# ML estimates for known or invented materials (not simulated directly)

1. cubic erbium arsenide (100) on tetragonal NbPd₃(001): ML-r2SCAN+rVV10 (remark: this method failed a lab check) work of separation 2.67 J/m²